These calculated values have been blurred a little, so none is exact

crystal  symmetry  system  theory  association energy for Mg_Hf(-2) + Mg_Hf(0) → Mg_Hf–Mg_Hf(-2) [eV]
monoclinic HfO2  P21/c  Mg on Hf's site next to Mg on Hf's site  approximate HSE06  0.6